Estimates, from a fitted model

For each compound: ML-estimated forbidden gap [electron volts]; ML-estimated heat of formation [eV atom⁻¹]; ML-estimated thermal conductivity [W/(m K)]
SmSb3S6 is 1.27, -0.80, 0.85
Ba0.57ZnSr1.43WO6 is 3.61, -2.7, 2.19
Cs2TeI5.92Br0.08 is 1.51, -0.9, 0.449
Be0.98Cu0.02Al2O4 (Pnma) is 6.97, -3.4, 29.0
V3K3P2O14 is 2.19, -2.5, 2.04
Eu0.1Gd1.9ZrZnO6 is 5.02, -3.4, 2.24
ZnI1.84Fe0.16O6 is 2.91, -0.74, 1.55
K9AgCr6Br28 is 1.90, -1.4, 0.52
CuHo3GeS7 is 2.45, -1.6, 1.05
Hf6BI12 is 1.04, -1.0, 1.15
BaZnGeS1.2Se2.8 is 2.80, -1.2, 1.01
TlSbO2 is 2.27, -1.2, 2.03
La4Ge3Se12 is 1.61, -1.4, 0.85
PdSiSe3 is 1.58, -0.48, 4.62
Co0.92Cu0.08PO is 0.84, -1.2, 7.6
Dy4Se3S4 (C2/m) is 1.60, -2.1, 2.26